Estimates for ideal, clean interfaces

[surrogate r2SCAN+rVV10] bcc tungsten(111) on a samarium oxysulfide (0001) substrate (remark: this method failed a lab check: work of separation): W_sep = 2.3 J m⁻²
[surrogate r2SCAN+rVV10] C2/m TaAs2(10-1) on P-31c Ti6O(0001): W_sep = 3.31 J m⁻²